Surrogate-model predictions

surrogate r2SCAN+rVV10 gives orthorhombic Ru5Si3(110) on a L21 Co2FeAl(110) substrate a work of separation of 4.57 J/m².
surrogate r2SCAN+rVV10 predicts that I-4 Zr3Te(110) on P63/mmc Mg(0001) has a work of separation of 2.33 J/m².